Neural-network predictions for materials that may not exist (not first-principles results)

| Crystal | Symmetry | Method | Result |
|---|---|---|---|
| Sn4Te3I2 | C2/m, #12 | ML-r2SCAN+rVV10 | hole mass 0.154 m_e |
| In2Sc7O11 | C2/m, #12 | ML-r2SCAN+U | hole mass 2.44 m_e |
| WPtTiO6 | R3, #146 | ML-r2SCAN+U | hole mass 2.54 m_e |
| C7H3RbN2O6 | P2_1/c, #14 | ML-r2SCAN+rVV10 | hole mass 11.8 m_e |
| Ba2ThSnO6 | R-3c, #167 | ML-DFT (r2SCAN) | hole mass 1.95 m_e |
| Ta3NbCuO10 | Pna21 | ML-r2SCAN+rVV10, averaged at 300 K | mean hole mass 7.1 mₑ |
| GdSbW2O8 | R-3 | ML-DFT (r2SCAN) | hole mass 3.8 m_e |
| Ba4GeTe5 | I4, #79 | ML-r2SCAN+rVV10 | hole mass 1.68 m_e |
| Ca7SiN6 | I-4, #82 | ML-DFT (r2SCAN) | hole mass 3.5 m_e |
| Hg2BeTe3 | Cmc21 | ML-DFT (r2SCAN) | hole mass 0.50 m_e |
| Li2W4O8I3Br7 | P2/c, #13 | ML-DFT (r2SCAN) | hole mass 1.12 m_e |
| Ba4GeP4 | P42/nmc | ML-r2SCAN+rVV10 | hole mass 0.94 m_e |
| TlSCl | Pmn2_1, #31 | ML-r2SCAN+rVV10 | hole mass 0.84 m_e |
| La13Y3O24 | C2, #5 | ML-DFT (r2SCAN) | hole mass 5.8 m_e |
| Ag2HgSiSe4 | P222, #16 | ML-r2SCAN, averaged at 300 K, over all directions | mean hole mass 0.94 mₑ |
| GaTiSbO6 | P321, #150 | ML-r2SCAN+rVV10 | hole mass 4.1 m_e |
| RbCsMnCl4 | P2_1/m, #11 | ML-r2SCAN+U+rVV10 | hole mass 3.7 m_e |
| AlSnO(BO3) | Pnma, #62 | ML-DFT (r2SCAN) | hole mass 1.26 m_e |
| C8H5Cl2NO | P2_1/c, #14 | ML-r2SCAN+rVV10 | hole mass 6.4 m_e |
| La2Y2Pt2Se3S3 | P2/c, #13 | ML-DFT (r2SCAN) | hole mass 0.64 m_e |
| Te7O6F30 | P-1, #2 | ML-r2SCAN+rVV10 | hole mass 31.6 m_e |
| In2MnBr2Cl2 | C2/m | ML-r2SCAN+rVV10 | hole mass 1.17 m_e |
| Cs2PbPoSe | R-3, #148 | ML-r2SCAN+rVV10 | hole mass 2.06 m_e |
| K2WAs2O9 | P-1, #2 | ML-DFT (r2SCAN) | hole mass 12.1 m_e |